A fitted model's guesses for real and hypothetical materials.

Formula & Symmetry & System & Method & Remark & Formation energy with the Fermi level at midgap [eV] \\
\hline
beryllium oxide (BeO) & P6$_{3}$mc & Na replacing Be (Na$_\text{Be}$), in the growth that favours it most & ML-r2SCAN with HSE06 band edges & further charges may be stable & 0.46 \\